Estimated by a model fitted to DFT

ML-estimated r2SCAN+rVV10 predicts that ScNi2 (111) [Fd-3m] with a ScPt3 (111) [Pm-3m] overlayer has an interfacial work of separation of 4.09 J/m^2.
ML-estimated r2SCAN+rVV10 predicts that Pmn21 Ag3AsS4(010) on Pc Ag2ZnSiS4(010) has an interfacial work of separation of 0.67 J/m^2.
ML-estimated r2SCAN+rVV10 predicts that BaPbO3 (001) [Imma] with a Ta2AlC (0001) [P63/mmc] overlayer (remark: this method failed a lab check: work of separation) has an interfacial work of separation of 5.27 J/m^2.
ML-estimated r2SCAN+rVV10 predicts that Mo5Si3 (110) [I4/mcm] with a SrSn (010) [Cmcm] overlayer has an interfacial work of separation of 1.35 J/m^2.
ML-estimated r2SCAN+rVV10 gives Lu2SiO5 (10-1) [C2/c] with a Tl2PtCl6 (111) [Fm-3m] overlayer an interfacial work of separation of 0.53 J/m^2.
ML-estimated r2SCAN+rVV10 gives CdS (11-20) [P63mc] with a HfSi (001) [Pnma] overlayer (remark: this method failed a lab check: work of separation) an interfacial work of separation of 1.14 J/m^2.
ML-estimated r2SCAN+rVV10 predicts that HfZrO4 (101) [P-1] [baddeleyite (-101)] with a Ta5Si3 (110) [I4/mcm] overlayer (remark: this method failed a lab check: work of separation) has an interfacial work of separation of 2.3 J/m^2.
ML-estimated r2SCAN+rVV10 predicts that YAg (110) [Pm-3m] with a LaZn (111) [Pm-3m] overlayer has an interfacial work of separation of 1.88 J/m^2.
ML-estimated r2SCAN+rVV10 gives Mo3Te4 (10-11) [R-3] with an Y3Ge4 (001) [Cmcm] overlayer an interfacial work of separation of 1.17 J/m^2.
ML-estimated r2SCAN+rVV10 predicts that Cu3TaTe4 (110) [P-43m] with a Pb2O3 (10-1) [P21/c] overlayer has an interfacial work of separation of 0.77 J/m^2.
ML-estimated r2SCAN+rVV10 predicts that NiCl2 (0001) [R-3m] with a Ti5Te4 (110) [I4/m] overlayer (remark: this method failed a lab check: work of separation) has an interfacial work of separation of 0.3 J/m^2.
ML-estimated r2SCAN+rVV10 predicts that the Pb (001)/La2SiO5 (100) interface (remark: this method failed a lab check: a work of adhesion's change between two substrates) has an interfacial work of separation of 0.57 J/m^2.
ML-estimated r2SCAN+rVV10 predicts that CrN (100) [Fm-3m] with a Li3TaO4 (001) [C2/c] overlayer has an interfacial work of separation of 2.91 J/m^2.
ML-estimated r2SCAN+rVV10 gives YNiBi (110) [F-43m] with a Th (111) [Fm-3m] overlayer (remark: this method failed a lab check: work of separation) an interfacial work of separation of 2.16 J/m^2.
ML-estimated r2SCAN+rVV10 gives Fm-3m Ni(100) on I-42m Cu2HgGeS4(103) (remark: this method failed a lab check: work of separation) an interfacial work of separation of 2.6 J/m^2.
ML-estimated r2SCAN+rVV10 gives BaMgF4 (010) [Cmc21] with a ScPt (111) [Pm-3m] overlayer (remark: this method failed a lab check: work of separation) an interfacial work of separation of 0.99 J/m^2.
ML-estimated r2SCAN+rVV10 gives Fm-3m AgCl(100) on Fd-3m MgAl2O4(100) an interfacial work of separation of 1.06 J/m^2.
ML-estimated r2SCAN+rVV10 gives SnSe (010) [Cmcm] with a VN (100) [Fm-3m] overlayer (remark: this method failed a lab check: work of separation) an interfacial work of separation of 0.99 J/m^2.
ML-estimated r2SCAN+rVV10 predicts that Pm-3m SmRh(111) on P63/mmc K3As(0001) (remark: this method failed a lab check: work of separation) has an interfacial work of separation of 1.1 J/m^2.
ML-estimated r2SCAN+rVV10 predicts that GaN (0001)A [P63mc] with a RbLaO2 (0001) [R-3m] overlayer has an interfacial work of separation of 0.65 J/m^2.
ML-estimated r2SCAN+rVV10 gives SiO2 (10-10) [P3221] with a CuSe2 (010) [Pnnm] overlayer (remark: this method failed a lab check: work of separation) an interfacial work of separation of 1.27 J/m^2.
ML-estimated r2SCAN+rVV10 gives the Bi (0001)/TiSi-terminated Ti5Si3 (10−11) interface (remark: this method has passed no lab check, and failed one on pairs that react) an interfacial work of separation of 1.31 J/m^2.
ML-estimated r2SCAN+rVV10 gives TbMg (100) [Pm-3m] with a MnPd (001) [P4/mmm] overlayer an interfacial work of separation of 2.94 J/m^2.
ML-estimated r2SCAN+rVV10 gives Si (100) [Fd-3m] with a CoPt (100) [P4/mmm] overlayer (remark: this method failed a lab check: work of separation) an interfacial work of separation of 3.96 J/m^2.